Properties predicted by machine learning (not simulated directly):

ML-r2SCAN gives Y3Ge5 on BP(110) an interfacial energy of 0.85 J/m².
ML-r2SCAN gives LaSe on GaN(000-1) an interfacial energy of 1.32 J/m².